# Estimates from a network trained on simulations for possibly hypothetical materials (not simulated directly)

Task: estimate the ML-DFT-r2SCAN result for SrLa3CuAg3Te4O4 (P-1) (remark: without LO-TO splitting).
Answer: top optical phonon 437 cm-1

Task: estimate the ML-DFT-HSE06 result for lanthanum tantalate (P2_1/c) (remark: without LO-TO splitting).
Answer: top optical phonon 875 cm-1

Q: What does ML-r²SCAN+U give for Sr3Nb2O8 (C2) (remark: without LO-TO splitting)?
A: The top optical phonon is 819 cm-1.

Q: What does ML-DFT-r2SCAN give for BaFeAsO (P4/nmm) (remark: without LO-TO splitting)?
A: The top optical phonon is 455 cm-1.

Task: estimate the ML-DFT-HSE06 result for Hf2Ti3Nb2O12 (P-1) (remark: without LO-TO splitting).
Answer: top optical phonon 766 cm-1

Task: estimate the ML-r²SCAN+rVV10 result for ordered BeGe0.5Si0.5As2 (I-4) (remark: without LO-TO splitting).
Answer: top optical phonon 558 cm-1

Q: What does ML-r²SCANh give for ordered Sr1.5Ca0.5Ga2O5 (P2_1/m) (remark: without LO-TO splitting)?
A: The top optical phonon is 784 cm-1.

Task: estimate the ML-DFT-r2SCAN result for Er2WO6 (P2/c) (remark: without LO-TO splitting).
Answer: top optical phonon 858 cm-1

Task: estimate the ML-HSEsol result for ordered LiMg0.5Hg0.5P (I-42d) (remark: without LO-TO splitting).
Answer: top optical phonon 402 cm-1

Q: What does ML-r²SCAN+rVV10 give for YCuTe2 (P2/m) (remark: without LO-TO splitting)?
A: The top optical phonon is 187 cm-1.

Task: estimate the ML-DFT-r2SCAN result for Na4(OCN)I3 (Pnma) (remark: without LO-TO splitting).
Answer: top optical phonon 2202 cm-1

Task: estimate the ML-DFT-r2SCAN result for double perovskite Sr2InSbO6 (remark: without LO-TO splitting).
Answer: top optical phonon 744 cm-1

Q: What does ML-DFT-r2SCAN give for Mn3ScO6 (Ibca) (remark: without LO-TO splitting)?
A: The top optical phonon is 682 cm-1.

Task: estimate the ML-r²SCAN+rVV10 result for SbTe2AsS (P4/mmm) (remark: without LO-TO splitting).
Answer: top optical phonon 234 cm-1

Task: estimate the ML-r²SCAN+rVV10 result for LaScSe3 (P2_1/m) (remark: without LO-TO splitting).
Answer: top optical phonon 282 cm-1

Task: estimate the ML-DFT-r2SCAN result for Na2Tm2B2SeO10 (Cmc2_1) (remark: without LO-TO splitting).
Answer: top optical phonon 1406 cm-1